orthorhombic Sr2ZrAlN (023) (space group Cmcm)
functional: ML-DFT (r2SCAN)
work function φ: 2.78 eV